Surrogate-model predictions

At the ML-predicted r2SCAN+rVV10 level, a NbN (10-10) [P-6m2]/K2Te (111) [Fm-3m] stack (remark: this method failed a lab check: work of separation) shows a separation work of 0.41 J/m2.